Crystal  Symmetry  Method  Largest thin-film piezoelectric coefficient e_31,f [C/m2]
Ba₂ZnGeS₄  Pmn2₁  ML-r²SCAN  0.41
SrGeSi₃O₉  P6̄c2  ML-r²SCAN  0.073
Zn₂S₃  P6̄m2  ML-r2SCAN+rVV10 and r2SCAN  0.300
YZn₂AgTe₃Se₅  P1  ML-r2SCAN+rVV10 and r2SCAN  0.69
Cs₃VO(BaO₃)(O₂)₂  Cm  ML-r²SCAN  0.247
Ca₂YInSe₅  Cmc2₁  ML-r2SCAN+rVV10 and r2SCAN  0.40
BaNdCuFeO₅  P4mm  ML-PBEsol+U  0.81
silver selenogallate (AgGaSe₂)  I4̄2d  ML-r²SCAN  0.309
Zn₅Al₂S₈  C2  ML-r²SCAN  0.107
NaLa₃O₅  Pna2₁  ML-r²SCAN  0.67
Na₂CdGeSe₂S₂  Fmm2  ML-r²SCAN  0.65
Ba₄BeIn₂Si₄Te₆  P2₁  ML-r2SCAN and HSE06  0.155
boron monophosphide (BP)  F4̄3m  ML-r²SCAN  0.143
HgBe7Te8  Ima2  ML-r2SCAN+rVV10 and r2SCAN  0.185
Mg₄Al₂CdSe₄S₄  Pmn2₁  ML-r2SCAN+rVV10 and HSE06  0.37
Ca₂AgBiS₄  Fmm2  ML-r²SCAN  1.28